Estimated by a model fitted to DFT

Q: What does ML-r2SCAN+rVV10 give for the cubic Co₂MnGa(100)/B2 YAg(100) interface?
A: The work of separation is 3.76 J/m².

Q: What does ML-r2SCAN+rVV10 give for P-3m1 Ta2C(01-11) on I4/mmm TiGa3(101)?
A: The work of separation is 3.25 J/m².

Q: What does ML-r2SCAN+rVV10 give for Pm-3m YbIn(110) on R-3m Bi2Te2S(0001) (remark: this method failed a lab check: work of separation)?
A: The work of separation is 0.93 J/m².

Q: What does ML-r2SCAN+rVV10 give for P-6m2 NbN(10-10) on Pnnm InS(010) (remark: this method failed a lab check: work of separation)?
A: The work of separation is 0.71 J/m².

Task: estimate the ML-r2SCAN+rVV10 result for the hexagonal chromium aluminum carbide (0001)/tetragonal pentaniobium trisilicide (101) interface.
Answer: work of separation 4.93 J/m²

Task: estimate the ML-r2SCAN+rVV10 result for the C40 tantalum digermanide (0001)/trigonal SrMg₂As₂(0001) interface (remark: this method failed a lab check: work of separation).
Answer: work of separation 1.2 J/m²

Task: estimate the ML-r2SCAN+rVV10 result for the 1T-PdTe₂(0001)/cubic lanthanum tristannide (111) interface.
Answer: work of separation 1.09 J/m²

Task: estimate the ML-r2SCAN+rVV10 result for the MAX-phase Ti₂AlN(0001)/rhombohedral MgAl₂Se₄(0001) interface (remark: this method failed a lab check: work of separation).
Answer: work of separation 1.37 J/m²

Task: estimate the ML-r2SCAN+rVV10 result for Im-3m K(110) on P21/c Sr2B2O5(101) (remark: this method failed a lab check: work of separation).
Answer: work of separation 0.54 J/m²

Task: estimate the ML-r2SCAN+rVV10 result for the α-GaGeTe(0001)/rhombohedral RbNdO₂(0001) interface.
Answer: work of separation 0.26 J/m²

Q: What does ML-r2SCAN+rVV10 give for the monoclinic HZO(102̄) [ferroelectric hafnia (210)]/trigonal aluminum phosphate (101̄0) interface?
A: The work of separation is 1.57 J/m².

Task: estimate the ML-r2SCAN+rVV10 result for the cubic niobium-tin(100)/pyroxene-type BiGaO₃(001) interface (remark: this method failed a lab check: work of separation).
Answer: work of separation 2.16 J/m²

Q: What does ML-r2SCAN+rVV10 give for Pm-3n Nb3Sn(111) on F-43m GaP(100) (remark: this method failed a lab check: work of separation)?
A: The work of separation is 3.05 J/m².

Q: What does ML-r2SCAN+rVV10 give for the tetragonal Mo₅Ge₃(110)/tetragonal niobium phosphide (001) interface?
A: The work of separation is 4.42 J/m².

Q: What does ML-r2SCAN+rVV10 give for the fcc copper(111)/η′-Cu₆Sn₅(001) interface?
A: The work of separation is 2.42 J/m².

Task: estimate the ML-r2SCAN+rVV10 result for the hexagonal Ta₄AlC₃(0001)/orthorhombic rhodium(III) oxide (001) interface (remark: this method failed a lab check: work of separation).
Answer: work of separation 4.96 J/m²

Q: What does ML-r2SCAN+rVV10 give for the tetragonal dimolybdenum boride (001)/fluorite-type PtIn₂(111) interface?
A: The work of separation is 2.68 J/m².

Task: estimate the ML-r2SCAN+rVV10 result for the tetragonal niobium arsenide (001)/bcc sodium(110) interface.
Answer: work of separation 1.31 J/m²

Task: estimate the ML-r2SCAN+rVV10 result for Fd-3m Si(100) on C2/c GdNbO4(010).
Answer: work of separation 1.11 J/m²

Q: What does ML-r2SCAN+rVV10 give for the hexagonal PtSn(101̄0)/monoclinic Pd₇Se₂(001) interface?
A: The work of separation is 2.41 J/m².

Task: estimate the ML-r2SCAN+rVV10 result for Im-3m K(111) on Pbam Y4C5(010).
Answer: work of separation 0.95 J/m²

Q: What does ML-r2SCAN+rVV10 give for the tetragonal tin(100)/hexagonal manganese antimonide (101̄0) interface?
A: The work of separation is 1.03 J/m².

Task: estimate the ML-r2SCAN+rVV10 result for the hexagonal ruthenium(101̄1)/tetragonal cadmium diarsenide (100) interface (remark: this method failed a lab check: work of separation).
Answer: work of separation 2.52 J/m²

Task: estimate the ML-r2SCAN+rVV10 result for the tetragonal pentatantalum trisilicide (110)/cubic TiRu(110) interface.
Answer: work of separation 4.63 J/m²